YbPt2Si2 [I4/mmm], ytterbium vacancy migration, path: the easiest by ML-r2SCAN on a learned potential's paths => activation barrier for hopping 3.35 eV